# A fitted model's guesses for real and hypothetical materials

[ML-hybrid DFT (HSE06)] TlIn3Sc4N8 (No. 81): predicted energy band gap = 2.07 eV
[an ML model of a dielectric-dependent hybrid + spin-orbit coupling] LaAl0.25Y0.75O3/LaSc0.25In0.75O3 on BaSnO3(001) (remark: this method failed a lab check): conduction band lineup (LaSc0.25In0.75O3 measured from LaAl0.25Y0.75O3) = -1.07 eV
[ML-DFT (r2SCAN)] amorphous SiO2/HfO2 interface modified by an oxide layer of 50 at.% Dy and 50 at.% Po on a cation basis (remark: a learned potential made the glass; this method failed a lab check; the HfO2 is largely crystalline): ΔVt = -0.721 V
[ML-DFT (r2SCAN)] SrTa2H6 (No. 227): predicted energy band gap = 0.00 eV
[ML-DFT (r2SCAN)] Yb/AlN(000-1) Schottky contact: specific interfacial energy = 1.32 J m⁻²
[ML-DFT (r2SCAN)] HfPd5Zn4 (No. 123): unscreened plasma frequency = 5.42 eV
[ML-DFT (r2SCAN)] ordered Hf0.75Ti0.25C (No. 65): bulk modulus B_0 = 249 GPa
[ML-r2SCAN+rVV10 with HSE06 band edges] 1L SnO contacted by Pd(100) (remark: this method failed a lab check): electron injection barrier = 2.08 eV